Crystal  Space group  Theory  Formation energy from the elements [eV/atom]
Nd3InC  Pm-3m  ML-DFT (r2SCAN)  -0.5